To the reader: each result here is what a machine-learned model estimates the named functional would give, not a calculation or measurement. Some random noise has been added.

With the ML-DFT-HSE06 functional, the neutral-interstitial binding energy for the gold interstitial attached to a single Se3V defect in germanium works out to 2.7 eV.
We consider the vacancy-centred Be2NV cluster in diamond cubic Si (Fd-3m), for which the ML-DFT-HSE06 overall cluster binding energy (all species neutral, positive when more stable than the fully separated parts) is 5.6 eV.
The ML-DFT-r2SCAN result for the dopant segregation energy of an extra scandium atom between lattice sites at the junction of Ba and Si(001) (remark: an idealized interface) is -0.69 eV.
System: an interstitial tungsten atom at an interface site in the La$_4$Rh$_3$/Si(111) stack (remark: an idealized interface); functional: ML-DFT-r2SCAN; segregation energy (minimum dopant energy over interface sites minus its energy within the semiconductor): -2.0 eV.
Using ML-DFT-HSE06, we find that the pairing energy (neutral pair from neutral constituents, isolated defects minus complex) for N on O's site next to interstitial Co in rutile SnO2 (P42/mnm) is 2.7 eV.
The relaxed work of separation for a layer of TiN(001) on a substrate of OsO$_2$(110) (rutile structure) with 7.5e14 atoms/cm² of chlorine sandwiched between them (remark: this method has passed no lab check, and failed one on pairs that react), according to ML-r²SCAN+rVV10, is 1.3 J m-2.
We consider carbon at an interstitial site at the interface of HfSiO$_4$ on Si(001) (remark: an idealized interface; a learned potential made the glass), for which the ML-DFT-r2SCAN solute segregation energy (energy with the dopant at its preferred interface site less that with it in the semiconductor) is -1.3 eV.
The ML-DFT-r2SCAN value of the minimum segregation energy (interface minus semiconductor interior, at the most favourable site) for the Pt_i defect at the plane of contact between CuTe and Si(110) (remark: an idealized interface) is -1.9 eV.
Going by ML-DFT-HSE06, the complex binding energy (neutral defects, energy released on pairing) for In on Si's site next to Mn on Si's site in diamond cubic Si (Fd-3m) should be about 0.4 eV.
When Pd at an interstitial site complexed with Hf at an interstitial site in diamond cubic silicon (Fd-3m) is treated with ML-DFT-HSE06, the binding energy (positive if they attract) (between neutral defects) is 0.8 eV.
